| formula | space group | theory | Debye temperature [K] |
|---|---|---|---|
| α-potassium heptafluorotantalate | - | ML-r2SCAN | 239 |
| Ga₄Mg₃AuLa₂ | No. 115 | ML-r2SCAN | 283 |
| Cr₂In₂MnS₆ | No. 12 | ML-r2SCAN | 357 |
| bismuth oxychloride | No. 166 | ML-r2SCAN | 212 |
| LiAuCl6 | P21/c | ML-r2SCAN | 169 |
| Rh₂PdCa₂ | No. 71 | ML-r2SCAN | 283 |
| Ru2GaAl | Fm-3m | ML-r2SCAN | 484 |
| Pd₂BiHf₂ | No. 127 | ML-r2SCAN | 206 |
| Zn₆Cd₁₅Ag₂₃S₉ | No. 115 | ML-r²SCAN+rVV10 | 217 |
| La₃ZrGe₂ | No. 12 | ML-r2SCAN | 230 |
| AlPtSm | No. 62 | ML-r2SCAN | 226 |
| CaLaIn5As2 | P63/mmc | ML-r2SCAN | 207 |
| Co2PdAl3 | P4/mmm | ML-r2SCAN | 545 |
| Bi₂Zn₂Ba₂O | No. 194 | ML-r²SCAN+rVV10 | 225 |
| Pd₂IrV | No. 40 | ML-r2SCAN | 359 |
| CdCaTe₂ | No. 130 | ML-r²SCAN+rVV10 | 183 |